Rough figures, taken from calculations and perturbed at random.

At the approximate HSE06 level, the E<sub>bind</sub> for neutral defects (positive if bound) for the nitrogen-antimony pair (NSi–SbSi) in silicon is about 1.8 eV.
With exchange and correlation described by approximate HSE06, the E<sub>bind</sub> for neutral defects (positive if bound) for the carbon-oxygen pair (CN–ON) in β-silicon nitride (remark: the host may rearrange around O_N(0)) is about 3.15 eV.
The approximate HSE06 result for the E<sub>bind</sub> for neutral defects (positive if bound) of B on Mg's site next to Ga on Mg's site in MgO (Fm-3m) is 1.3 eV.
In this work, the E<sub>bind</sub> for neutral defects (positive if bound) for the magnesium-tin pair (MgZn–SnGa) in IGZO (P2/m, an ordered alloy) at the approximate HSE06 level is 0.17 eV.
This section concerns the beryllium-lithium pair (Be<sub>Ga</sub>–Li<sub>i</sub>) in gallium nitride, whose E<sub>bind</sub> for neutral defects (positive if bound) in approximate HSE06 is 4.15 eV.
For the magnesium-tin pair (MgHf–SnHf) in baddeleyite-type hafnia, the approximate HSE06 E<sub>bind</sub> for neutral defects (positive if bound) is about 0.40 eV.
Property: E<sub>bind</sub> for neutral defects (positive if bound); system: the nitrogen-selenium pair (NS–SeS) in 2H-molybdenum disulphide (P6<sub>3</sub>/mmc); approximate HSE06 value: about 0.1 eV.
Checked the approximate HSE06 E<sub>bind</sub> for neutral defects (positive if bound) for N on O's site next to N on O's site in HfO2 (Pca21) and got about 1.16 eV.
For the carbon-carbon pair (C<sub>Si</sub>–C<sub>i</sub>) in silicon, the approximate HSE06 E<sub>bind</sub> for neutral defects (positive if bound) is about 1.66 eV.
Here the E<sub>bind</sub> for neutral defects (positive if bound) for Al on Ti's site next to interstitial H in anatase TiO2 (I41/amd) is given by approximate HSE06 as 2.9 eV.
Modelling In on Ga's site next to a vacancy of Ga in β-Ga2O3 (C2/m) (remark: In_Ga–v_Ga can rearrange into a lower defect; v_Ga can rearrange into a lower defect) with approximate HSE06, one finds that the E<sub>bind</sub> for neutral defects (positive if bound) is 0.15 eV.
